# Estimates from a network trained on simulations for real and hypothetical materials (not calculations)

We ran ML-DFT-HSE06 on YCdSbO (space group P4/nmm) and found that its estimated band gap with spin-orbit coupling is 1.01 eV.